Values estimated by a neural network for possibly hypothetical materials (not first-principles results):

- GaAgSe$_2$ in I$\bar{4}$2d, Tm replacing Ag: ML-r2SCAN+rVV10 with HSE06 band edges (remark: further charges may be stable; 4f levels left out) (1+/0) defect level above the top of the valence band 1.38 eV
- Pt2BaP3 in P2_1/c, point defect Se(P): ML-hybrid DFT (HSE06) (remark: further charges may be stable) (1+/0) defect level above the top of the valence band 0.45 eV
- BaP10 in Cmc2_1, point defect Mn(P): ML-hybrid DFT (HSE06) (remark: further charges may be stable) (1+/0) defect level above the top of the valence band 0.27 eV
- ZnBa2O3 in C2/c, point defect Eu(Ba): ML-hybrid DFT (HSE06) (remark: further charges may be stable) (1+/0) defect level above the top of the valence band 2.27 eV
- K2TiTeO6 in Fm-3m, O vacancy: ML-r2SCAN with HSE06 band edges (remark: further charges may be stable) (1+/0) defect level above the top of the valence band 2.15 eV
- Li6NBr3 in Ibca, P on N's site: ML-hybrid DFT (HSE06) (remark: further charges may be stable) (1+/0) defect level above the top of the valence band 0.99 eV
- InLi3S3 in Pnma, point defect Li(i): ML-DD-RSH-CAM (remark: further charges may be stable) (1+/0) defect level above the top of the valence band 4.13 eV
- PtN2S2 in C2/m, S vacancy: ML-DD-RSH-CAM (remark: further charges may be stable) (1+/0) defect level above the top of the valence band 0.87 eV
- HfZr3O8 in P1, N on O's site: ML-hybrid DFT (HSE06) (remark: further charges may be stable) (1+/0) defect level above the top of the valence band 1.80 eV
- Al2Te5 in C2/m, point defect O(Te): ML-DD-RSH-CAM (remark: further charges may be stable) (1+/0) defect level above the top of the valence band 0.06 eV
- Sr2CaO3 in P-3m1, S on O's site: ML-r2SCAN with HSE06 band edges (remark: further charges may be stable) (1+/0) defect level above the top of the valence band 0.71 eV
- ZrCuNaS3 in Cmcm, point defect Zn(Cu): ML-hybrid DFT (HSE06) (remark: further charges may be stable) (1+/0) defect level above the top of the valence band 1.40 eV
- La2O3 in Ia-3, point defect O(i): ML-DFT (r2SCAN) (remark: further charges may be stable) (1+/0) defect level above the top of the valence band 0.53 eV
- ScNd24AcC2O38 in P2_1, point defect Zr(Sc): ML-r2SCAN with HSE06 band edges (remark: further charges may be stable; 4f levels left out) (1+/0) defect level above the top of the valence band 3.69 eV
- BaY2O4 in Cmcm, Mg on Y's site: ML-hybrid DFT (HSE06) (remark: further charges may be stable) (1+/0) defect level above the top of the valence band 0.66 eV
- YSm2LiTe5 in Fddd, point defect Te(i): ML-hybrid DFT (HSE06) (remark: further charges may be stable; 4f levels left out) (1+/0) defect level above the top of the valence band 0.26 eV